Machine-learning estimates for known or invented materials (not calculations):

Calculations on amorphous 72.3HfO2·21.3SiO2·6.4Y2O3 with ML-r²SCAN+rVV10 (remark: a learned potential made the glass) yield a density of 7.6 g/cc. Calculations on a-Ge8Sb30Te36S26 with ML-r²SCAN with HSE06's shift (remark: a learned potential made the glass; this method failed a lab check) yield an estimated Tauc optical gap of 1.0 eV. Calculations on Y3Pt4Ge6(100) surface [#11] with ML-r²SCAN yield a surface energy of 1.2 J m⁻². With ML-r²SCANh, we obtain for GePoO4 [C2/c] an ε_∞ of 4.6. Calculations on K7Fe5S10 [C2/c] (at 300 K) with ML-r²SCAN+rVV10 yield an isotopically pure lattice thermal conductivity of 0.8 W/m·K. Calculations on amorphous 71.5BaO·21.2Bi2O3·7.3SiO2 with ML-r²SCAN+rVV10 (remark: a learned potential made the glass) yield a Young's modulus (Y) of 35 GPa. With ML-r²SCAN+U, we obtain for ScV3O9 [#15] a formation enthalpy of -2.7 eV per atom. Calculations on CoNiPtZn2 [Pmma] with ML-r²SCAN, quasi-harmonic to first order yield a r2SCAN-calculated average linear thermal expansivity at T = 300 K of 13 10⁻⁶/K. With ML-r²SCAN+rVV10 with HSE06 band edges, we obtain for hexagonal CdS(11-20)/rhombohedral RbLuS2(0001) a VBM of the film relative to the substrate of -2.3 eV. Calculations on monoclinic InTaO4(010) covered by rock-salt NbN(100) with ML-r²SCAN+rVV10 with HSE06 band edges (remark: this method failed a lab check) yield a Schottky barrier height for electrons of 1.0 eV. With ML-GGA-PBEsol, we obtain for RbNaRuWO6 [#160] a resistivity ρ at 300 K of 58 uOhm cm. With ML-r²SCAN+rVV10 with HSE06 band edges, we obtain for P-3m1 Rb2PtC2(11-20) on Fm-3m CaO(100) a VBM of the film relative to the substrate of 2.1 eV. Calculations on LaTiSbO6 [#163] with ML-DD-r²SCANH with spin-orbit coupling yield an estimated E_gap of 5.8 eV. Calculations on hexagonal ZnO(10-10) covered by orthorhombic FeAl3Si2(110) with ML-r²SCAN+rVV10 with HSE06 band edges (remark: this method failed a lab check) yield a Schottky barrier height for electrons of -0.2 eV. With ML-HSE, we obtain for the (010) surface of TiO(WO4) [C2/c] (from the bulk band edges) a valence band maximum below the vacuum level of 8.9 eV. With ML-r²SCAN+rVV10 with HSE06 band edges, we obtain for orthorhombic perovskite BaTiO3(010) covered by rock-salt NbN(100) (remark: this method failed a lab check) a Schottky barrier height for electrons of 0.2 eV. With ML-r²SCAN, we obtain for the interface between GaSi and a-Al2O3, interfacial oxygen 7 nm⁻² (remark: a learned potential made the glass) a work per unit area to separate the interface without relaxation of 2.5 J m⁻². Calculations on β-Al0.75Ga1.25O3/β-Al0.25In0.25Ga1.5O3 on β-In0.25Ga1.75O3(−201) with an ML model of a dielectric-dependent hybrid with spin–orbit coupling (remark: this method failed a lab check) yield a CBM of the second layer relative to the first layer of -0.4 eV. With an ML model of the study of adsorption in HSE06+D4 (starting from r²SCAN's structures), we obtain for BaHf3Sn2Sb5(001) surface [#10] a S adsorption energy (HSE06+D4) of -1.3 eV. With ML-HSE06 with spin–orbit coupling, we obtain for Si0.25Ge0.75/Si0.875Ge0.125, (001) orientation, at the in-plane lattice constant of Si0.25Ge0.75 (remark: this method failed a lab check) a CBM of the second layer relative to the first layer of -0.6 eV. Calculations on NaSn2N3 [Cmc21] with ML-r²SCAN, quasi-harmonic to first order yield a r2SCAN-calculated average linear thermal expansivity at T = 300 K of 6 10⁻⁶/K. Calculations on FeAl(10-10) surface [#166] with ML-r²SCAN yield a surface energy of 1.9 J m⁻². Calculations on the interface between crystalline RuWN2 and a-ZrO2, interfacial oxygen 2 nm⁻² with ML-r²SCAN (remark: a learned potential made the glass; this method failed a lab check) yield an eWF of 4.4 eV. With ML-r²SCAN, we obtain for Mg6Zn7 [#166] a plasma frequency ω_p of 6.0 eV.